Properties predicted by machine learning for materials that may not exist (not calculations)

With ML-r2SCAN, we obtain for Rh3SbSe (space group Pmc21, no. 26) a Fermi-level density of states of 0.515 per eV per atom.